Estimated by a model fitted to DFT

{"formula": "HfO2", "sg": "Pca21", "case": "Ta on Hf's site next to interstitial N", "xc": "ML-estimated HSE06", "remark": "shallow levels aren't counted", "+3/+2 level, VBM-referenced [eV]": 1.7}
{"formula": "4H-SiC", "sg": "P63mc", "case": "Be on C's site next to Sc on Si's site", "xc": "ML-estimated HSE06", "remark": "shallow levels aren't counted", "position of the -2/-3 level above the VBM [eV]": 2.9}
{"formula": "β-Ga2O3", "case": "F_i-Li_i complex", "xc": "ML-estimated HSE06", "binding energy (positive if they attract) (F_i(-1) + Li_i(+1) → F_i–Li_i(0)) [eV]": 0.9}
{"formula": "Si (silicon)", "case": "complex of Bi on a lattice site and vanadium at an interstitial site", "xc": "ML-estimated HSE06 hybrid DFT", "remark": "shallow levels aren't counted", "(+/2+) CTL above the VBM [eV]": 0.57}
{"formula": "α-quartz SiO2", "case": "Al on Si's site next to Sr on Si's site", "xc": "surrogate HSE06", "binding energy of the pair in charge state +2 [eV]": 1.56}
{"formula": "θ-Al2O3", "case": "interstitial Nb atom with charge +3", "xc": "surrogate r2SCAN", "hopping barrier for long-range diffusion [eV]": 1.59}
{"formula": "monoclinic ZrO2", "case": "As_O-V_O pair", "xc": "ML-estimated HSE06", "binding energy associated with As_O(-1) + v_O(0) → As_O–v_O(-1) [eV]": 0.68}
{"formula": "wurtzite AlN", "sg": "P63mc", "case": "Sn substituting for Al in the first coordination shell of substitutional Mg on the Al site", "xc": "ML-estimated HSE06", "neutral binding energy [eV]": 4.58}
{"formula": "beta-Si3N4", "case": "Si vacancy beside a B_Si substitution", "xc": "surrogate HSE06", "binding energy with pair and constituents neutral [eV]": 1.29}
{"formula": "2H-WSe2", "case": "nearest-neighbor pair of Mo at a W site and Mn replacing a W atom", "xc": "ML-HSE06", "remark": "shallow levels aren't counted", "energy of the +1/0 transition above the valence band top [eV]": 0.5}
{"formula": "wurtzite GaN", "case": "Cl_N-Li_i pair", "xc": "estimated HSE06", "remark": "shallow levels aren't counted", "depth of the +3/+1 level below the CBM [eV]": 0.69}